Surrogate-model predictions

surrogate HSE06 predicts that In occupying one Ga site next to Na substituting for Ga in wurtzite GaN has a binding energy of the complex formed via In_Ga(0) + Na_Ga(-1) → In_Ga–Na_Ga(-1) of 0.01 eV.
ML-estimated HSE06 gives the first-neighbour pair formed by the C_i defect and N occupying one O site in monoclinic ZrO2 a reaction energy gain for N_O(-1) + C_i(-2) → N_O–C_i(-3) of -0.26 eV.
surrogate HSE06 gives Si on O's site next to interstitial H in monoclinic HfO2 a charge-conserving binding energy for Si_O(+6) + H_i(+1) → Si_O–H_i(+7) of -1.27 eV.
ML-estimated HSE06 gives a complex of aluminum replacing a silicon atom and an Al_Si substitution in β-Si3N4 a binding energy of the 0 complex of 0.31 eV.
ML-predicted HSE06 predicts that the O_N-Ti_B pair in cubic BN has a complex binding energy with E_F at the conduction band's bottom of 2.56 eV.
estimated HSE06 predicts that a complex of substitutional Al on the Zn sublattice and C at a S site in zinc-blende ZnS has a binding energy (positive if they attract) (between neutral defects) of 3.19 eV.
ML-estimated HSE06 predicts that an extra, interstitial nitrogen atom beside molybdenum replacing a copper atom in Cu2O (space group Pn-3m) has a Fermi-level-dependent binding energy at mid-gap of 1.24 eV.
estimated HSE06 gives the N interstitial in the first coordination shell of the As-on-Si substitution in α-quartz SiO2 a neutral-state association energy of 3.07 eV.
ML-predicted HSE06 predicts that a Mn atom at an interstitial site beside Zn substituting for Ga in β-Ga2O3 (space group C2/m) has an equilibrium binding energy at the conduction band's bottom of 0.27 eV.
ML-HSE06 predicts that the Br_Si-P_Si complex in 4H-SiC has a fixed-charge binding energy for Br_Si(0) + P_Si(+1) → Br_Si–P_Si(+1) of 0.33 eV.
surrogate HSE06 predicts that the nearest-neighbour configuration of the Ag_Si substitutional defect and B on the Si sublattice in diamond cubic Si has a binding energy (positive if they attract) (Ag_Si(+1) + B_Si(-1) + h⁺ → Ag_Si–B_Si(+1)) of 0.73 eV.
estimated HSE06 gives Mo on Sn's site next to N on O's site in alpha-SnO (space group P4/nmm) a neutral complex dissociation energy of 1.12 eV.
ML-estimated HSE06 gives Y substituting for Zr directly beside N substituting for O in Hf0.5Zr0.5O2 in hafnia's polar orthorhombic form, with Hf and Zr in alternate (001) planes a stabilization energy of the pair in N_O(+3) + Y_Zr(-1) → N_O–Y_Zr(+2) of 0.59 eV.
ML-estimated HSE06 gives Mg in place of one C atom next to a Ni interstitial in C (space group Fd-3m) a reaction energy gain for Mg_C(-1) + Ni_i(+1) → Mg_C–Ni_i(0) of 4.17 eV.
ML-predicted HSE06 gives a nearest-neighbor pair of substitutional C on the Al sublattice and Be in place of one Al atom in wurtzite AlN an association energy for Be_Al(0) + C_Al(+1) → Be_Al–C_Al(+1) of 0.85 eV.
surrogate HSE06 predicts that the Mo_Ga-Na_Ga complex in In0.5Ga0.5As, with In and Ga in alternate (001) planes (the real alloy is mostly random) has a fixed-charge binding energy (q = -1) of 0.55 eV.